All results below come from a machine-learned surrogate that estimates what the named method would give; none is a calculation or measurement. Some random noise has been added.

Next is Cu at an interstitial site and Pd at an interstitial site on neighbouring sites in In2O3 (Ia-3) (remark: all defects neutral), where surrogate HSE06 puts the defect-pair binding energy at 0.9 eV.
For a system consisting of the 1NN complex of a single Sc adatom with C occupying one S site in monolayer MoS2, the surrogate HSE06 pair binding strength (energy by which the neutral pair lies below its separate neutral constituents) is 3.7 eV.
Going by surrogate HSE06, the binding energy (drop in energy from two distant neutral defects to one neutral pair) for the defect formed when a vacant O site captures B at an interstitial site in ZrO2 (P21/c) should be about 1.0 eV.
Estimated pair binding energy for one Te atom in place of a host C atom paired with an interstitial Cl atom at nearest-neighbour distance in diamond (remark: all defects neutral) (surrogate HSE06): about 3.57 eV.
The defect-defect binding energy obtained with surrogate HSE06 for a single Cu atom replacing Si next to one P atom in place of a host O atom in SiO2 (remark: all defects neutral) is 4.6 eV.
The surrogate HSE06 value of the binding energy (separated minus paired, all defects neutral) for the H-on-Se substitution next to Si at a site normally held by Se in monolayer WSe2 is 1.1 eV.
The surrogate HSE06 prediction for the complex binding energy (sum of the two neutral formation energies minus that of the neutral pair) of BAs with Ga occupying one B site sitting right next to a vacant B site is about 1.43 eV.
Property: defect-pair binding energy (all species neutral, positive for attraction); system: interstitial Mn trapped at a single In vacancy in InP (F-43m); surrogate HSE06 value: about 4.3 eV.
The neutral complex binding energy obtained with surrogate HSE06 for Re at a site normally held by Si directly beside a single In atom replacing Si in Si3N4 is about 1.9 eV.
Our surrogate HSE06 estimate of the binding energy (cost of moving the two defects far apart, all species neutral) for HfZrO4 with a single Zn atom replacing Zr sitting right next to a single Zr vacancy is 0.4 eV.
For the Pt_i defect adjacent to interstitial Ti in GaN (remark: all defects neutral), the pairwise binding energy at the surrogate HSE06 level of theory is 2.3 eV.
If you need the defect-defect binding energy for Co at a site normally held by Te immediately neighbouring an extra Cu atom on the monolayer in monolayer MoTe2 (remark: all defects neutral), surrogate HSE06 gives about 2.3 eV.
